Formula & Symmetry & Functional & Interband ε2 (1.5 eV) \\
\hline
Co$_{4}$Cu$_{2}$MnNi$_{3}$Pt$_{8}$ & R3m, no. 160 & ML-r2SCAN meta-GGA & 30 \\
Au$_{3}$HfPd$_{2}$ & C2/m, no. 12 & ML-r2SCAN meta-GGA & 23 \\
Y2IrAu & P4/mmm & ML-r2SCAN meta-GGA & 10 \\
TaMo2Zn4 & I4/mmm & ML-r2SCAN meta-GGA & 24 \\